Machine-learning estimates, not calculations

At the surrogate r²SCAN+rVV10 level, I-43d Cu15Si4(110) on Im-3m W(110) shows an ideal work of separation (W_sep) of 4.22 J/m^2. At the surrogate r²SCAN+rVV10 level, P63/mmc Mg(0001) on P-3m1 Ta2C(01-11) shows an ideal work of separation (W_sep) of 2.59 J/m^2. At the surrogate r²SCAN+rVV10 level, Fd-3m Bi2Ir2O7(110) on Pm-3m RbAu(110) (remark: this method failed a lab check: work of separation) shows an ideal work of separation (W_sep) of 1.22 J/m^2. According to surrogate r²SCAN+rVV10, Fm-3m YB12(110) on Fd-3m HfW2(100) has an ideal work of separation (W_sep) of 5.23 J/m^2. According to surrogate r²SCAN+rVV10, Pnma Ir3Si4(100) on R-3 La4Ti3O12(10-14) (remark: this method failed a lab check: work of separation) has an ideal work of separation (W_sep) of 1.9 J/m^2. At the surrogate r²SCAN+rVV10 level, R-3 ZnPtF6(01-12) on R-3m RbDyS2(10-14) shows an ideal work of separation (W_sep) of 0.67 J/m^2. At the surrogate r²SCAN+rVV10 level, I-43m Pd16S7(110) on Fd-3m YRh2(110) shows an ideal work of separation (W_sep) of 3.44 J/m^2. According to surrogate r²SCAN+rVV10, Fd-3m HfMo2(100) on Cmc21 K2Se3(010) (remark: this method failed a lab check: work of separation) has an ideal work of separation (W_sep) of 3.35 J/m^2. At the surrogate r²SCAN+rVV10 level, P4/mbm Hf3Si2(100) on I-42d SiO2(110) (remark: this method failed a lab check: work of separation) shows an ideal work of separation (W_sep) of 2.92 J/m^2. According to surrogate r²SCAN+rVV10, P6/mmm LaCu2(0001) on Fm-3m Li2Se(111) (remark: this method failed a lab check: work of separation) has an ideal work of separation (W_sep) of 0.95 J/m^2. According to surrogate r²SCAN+rVV10, Cmce Ga(100) on Pmmn Ag3Sn(001) has an ideal work of separation (W_sep) of 1.32 J/m^2. According to surrogate r²SCAN+rVV10, I4/mmm Gd2BiO2(001) on P63/mcm Zr5Ge3(10-10) has an ideal work of separation (W_sep) of 2.7 J/m^2. At the surrogate r²SCAN+rVV10 level, P-3m1 MgI2(01-11) on Immm CsO(010) shows an ideal work of separation (W_sep) of 0.57 J/m^2. At the surrogate r²SCAN+rVV10 level, Pm-3m TmTl(110) on R-3m Bi2GeTe4(0001) (remark: this method failed a lab check: work of separation) shows an ideal work of separation (W_sep) of 1.22 J/m^2. According to surrogate r²SCAN+rVV10, Fm-3m KCl(100) on Fm-3m Xe(100) has an ideal work of separation (W_sep) of 0.12 J/m^2. At the surrogate r²SCAN+rVV10 level, Fd-3m PrMg2(110) on Im-3m Mo(110) shows an ideal work of separation (W_sep) of 3.06 J/m^2. According to surrogate r²SCAN+rVV10, Pnna SnWO4(010) on Fm-3m Li2O(111) has an ideal work of separation (W_sep) of 0.25 J/m^2. At the surrogate r²SCAN+rVV10 level, I41/amd ScVO4(100) on Fm-3m GeTe(110) shows an ideal work of separation (W_sep) of 0.47 J/m^2. At the surrogate r²SCAN+rVV10 level, Fm-3m Au(100) on P41212 Ti5Si4(001) shows an ideal work of separation (W_sep) of 3.51 J/m^2. At the surrogate r²SCAN+rVV10 level, P63/mmc ScAl3C3(0001) on P63/mmc MoSe2(0001) shows an ideal work of separation (W_sep) of 1.25 J/m^2. At the surrogate r²SCAN+rVV10 level, P63/mmc NiSb(10-11) on Pnma YCuS2(100) (remark: this method failed a lab check: work of separation) shows an ideal work of separation (W_sep) of 1.21 J/m^2. According to surrogate r²SCAN+rVV10, R-3m KErTe2(0001) on F-43m AlP(111)B has an ideal work of separation (W_sep) of 0.29 J/m^2. At the surrogate r²SCAN+rVV10 level, P6/mmm VB2(10-12) on Pm-3m TiRu(100) shows an ideal work of separation (W_sep) of 5.45 J/m^2. At the surrogate r²SCAN+rVV10 level, Fd-3m ZrW2(110) on Immm Na2PtO2(001) (remark: this method failed a lab check: work of separation) shows an ideal work of separation (W_sep) of 2.06 J/m^2. According to surrogate r²SCAN+rVV10, R-3m NaRhO2(10-14) on F-43m HfPdSn(100) has an ideal work of separation (W_sep) of 1.93 J/m^2. According to surrogate r²SCAN+rVV10, P42/nmc ZrO2(100) on Pbcn Rh2O3(001) has an ideal work of separation (W_sep) of 2.12 J/m^2. At the surrogate r²SCAN+rVV10 level, Im-3m Ta(111) on F-43m BP(110) (remark: this method failed a lab check: work of separation) shows an ideal work of separation (W_sep) of 3.27 J/m^2. At the surrogate r²SCAN+rVV10 level, Pnma Fe3C(010) on P6322 Ni3N(0001) shows an ideal work of separation (W_sep) of 4.7 J/m^2. According to surrogate r²SCAN+rVV10, R3m NiS(10-11) on P6/mmm ThIr5(11-21) has an ideal work of separation (W_sep) of 2.88 J/m^2. According to surrogate r²SCAN+rVV10, I222 Ag2BaSnS4(001) on Pm-3m Ca3BiN(100) has an ideal work of separation (W_sep) of 1.15 J/m^2. At the surrogate r²SCAN+rVV10 level, Fd-3m NdPt2(100) on Fm-3m HfB12(110) shows an ideal work of separation (W_sep) of 4 J/m^2. At the surrogate r²SCAN+rVV10 level, Fm-3m NdSb(100) on I41/amd Mo2N(001) shows an ideal work of separation (W_sep) of 1.8 J/m^2.